Surrogate-model predictions

1. YNiBi (100) with a FeF2 (001) overlayer: surrogate r2SCAN+rVV10 ideal work of separation 1.68 J/m^2
2. AlN (10-10) with a Nb3Au (100) overlayer: surrogate r2SCAN+rVV10 (remark: this method failed a lab check: work of separation) ideal work of separation 3.27 J/m^2
3. Mg2Sn (111) with an AsS2 (100) overlayer: surrogate r2SCAN+rVV10 ideal work of separation 0.96 J/m^2
4. Au (111) with a TmMg (100) overlayer: surrogate r2SCAN+rVV10 ideal work of separation 3.48 J/m^2